Properties predicted by machine learning for possibly hypothetical materials:

* TbNiZn (space group Pnma, No. 62), (012) surface: ML-DFT (r2SCAN) work function 3.39 eV
* ZnAl$_{3}$GeN$_{5}$ (space group I4/mcm, No. 140): ML-DFT (r2SCAN) bulk modulus 196 GPa
* Rb$_{2}$TlInB$_{2}$O$_{6}$ (space group P$\bar{1}$, No. 2), calculated at 300 K: ML-DFT (r2SCAN) isotopically pure lattice thermal conductivity 0.84 W/(m K)
* a-Mg$_{0.58}$Si$_{0.31}$La$_{0.11}$O$_{1.365}$: ML-DFT (r2SCAN) (remark: a learned potential made the glass) estimated gap with tail states 4.15 eV
* KVHSe$_{2}$O$_{7}$ (space group P2$_{1}$/m, No. 11), (012) surface: ML-DFT (r2SCAN) ionization energy 5.02 eV
* FePt$_{6}$In (space group P4/mmm, No. 123): ML-DFT (r2SCAN) plasma frequency 4.36 eV
* Rb$_{2}$K$_{3}$NbO$_{6}$ (space group C2/m, No. 12): ML-DFT (r2SCAN) energy of formation -1.89 eV/atom
* Bi$_{2}$S$_{3}$ (space group Pnma, No. 62), Ga$_{Bi}$ center, in the growth limit that most favours this defect: ML-r2SCAN+rVV10 with HSE06 band edges (remark: further charges may be stable) formation energy with Fermi level in mid gap 0.94 eV
* NaInCl$_{4}$ (space group C2/m, No. 12): ML-r2SCAN+rVV10 hole mass 3.3 m_e
* RbYbSb (space group P6$_{3}$/m, No. 176): ML-hybrid DFT (HSE06) estimated band gap 1.34 eV
* a-Sn$_{0.7}$Si$_{0.22}$Mg$_{0.08}$O$_{1.92}$: ML-r2SCAN+rVV10 (remark: a learned potential made the glass) density 5.43 g/cm³
* Y6PtAs2Se3 (space group C2/m), neutral Se vacancy, Se-rich: ML-r2SCAN+rVV10 defect formation energy 4.85 eV
* Ag3B2Sn (space group Fddd), (013) surface: ML-DFT (PBEsol) surface energy 0.82 J/m2
* PtS$_{2}$(0001) (P$\bar{3}$m1) covered by NdMg$_{2}$(110) (Fd$\bar{3}$m): ML-r2SCAN+rVV10 with HSE06 band edges (remark: this method failed a lab check; 4f levels left out) electron barrier 0.64 eV
* La7Au3 (space group P63mc): ML-DFT (r2SCAN) energy of formation -0.56 eV/atom
* La$_{3}$Se (space group P4$_{2}$/n, No. 86), (110) surface: ML-DFT (r2SCAN) adsorption energy of F by r2SCAN -3.22 eV
* ZnGeP$_{2}$ (space group I$\bar{4}$2d, No. 122), Sn$_{P}$ center: an ML model of the study of a defect (r2SCAN, against HSE06's band edges) (remark: further charges may be stable) defect's formation energy in mid-gap, under the growth that favours it 1.57 eV
* Sr$_{4}$PbTe$_{5}$ (space group I4/m, No. 87): ML-r2SCAN+rVV10 shear modulus 22.8 GPa
* C5H2N4 (space group Pca21): ML-r2SCAN+rVV10 mean electron mass 4.9 m_e
* ZnV$_{2}$O$_{6}$(001) (C2/m) on a CaF$_{2}$(110) (Fm$\bar{3}$m) substrate: ML-r2SCAN+rVV10 with HSE06 band edges valence offset (film less substrate) 2.41 eV
* Ti$_{3}$TeSe$_{5}$ (space group P3m1, No. 156), (10$\bar{1}$3) surface: ML-DFT (r2SCAN) adsorption energy of N by r2SCAN 0.39 eV
* Mg$_{4}$RhPdGa$_{2}$ (space group P$\bar{6}$m2, No. 187): ML-DFT (r2SCAN) energy of formation -0.50 eV/atom
* Zr$_{2}$Si (space group P$\bar{6}$2m, No. 189): ML-DFT (r2SCAN) bulk modulus 129 GPa
* La$_{2}$BeS$_{4}$ (space group Pnma, No. 62): ML-r2SCAN+rVV10 mean electron mass 0.98 m_e